orthorhombic Ta$_{12}$Mn$_{11}$Al$_{3}$Hg$_{5}$ in Pmmm was studied in ML-DFT (r2SCAN), where its absorptive part of the interband relative permittivity at 0.75 eV equals 43.8.
orthorhombic La$_{3}$Y$_{2}$Au$_{3}$ in Immm was studied in ML-DFT (r2SCAN), where its absorptive part of the interband relative permittivity at 0.75 eV equals 46.8.
Within ML-DFT (r2SCAN), Hf3Mn2V4Fe27 in I-4 is found to have an absorptive part of the interband relative permittivity at 0.75 eV of 56.
Within ML-DFT (r2SCAN), orthorhombic InMg$_{5}$Cu$_{6}$ in Cmmm is found to have an absorptive part of the interband relative permittivity at 0.75 eV of 27.0.
hexagonal SrZn$_{5}$ in P6/mmm was studied in ML-DFT (r2SCAN), where its absorptive part of the interband relative permittivity at 0.75 eV equals 31.8.
orthorhombic Mo$_{2}$ZnPt$_{3}$ in Pmm2 was studied in ML-DFT (r2SCAN), where its absorptive part of the interband relative permittivity at 0.75 eV equals 41.2.
orthorhombic La$_{2}$Zn$_{5}$Sn$_{3}$ in Ibam was studied in ML-DFT (r2SCAN), where its absorptive part of the interband relative permittivity at 0.75 eV equals 45.6.
rhombohedral InPt$_{3}$Mg$_{2}$ in R32 was studied in ML-DFT (r2SCAN), where its absorptive part of the interband relative permittivity at 0.75 eV equals 42.5.